Surrogate-model predictions

compound  functional  remark  work of separation [J/m^2]
TaN-terminated tungsten carbide-type TaN(10−11)/Sr(111) interface  ML-predicted r2SCAN+rVV10  this method has passed no lab check, and failed one on pairs that react  2.2
P63/mmc Tc(0001) on Fm-3m RbBr(110)  ML-predicted r2SCAN+rVV10  this method failed a lab check: work of separation  0.55
δ-NbN(100)/rhombohedral KTbS2(10-11) interface  ML-predicted r2SCAN+rVV10  this method failed a lab check: work of separation  0.74
orthorhombic Zr2Se(100)/orthorhombic YAlO3(100) interface  ML-predicted r2SCAN+rVV10  this method failed a lab check: work of separation  1.29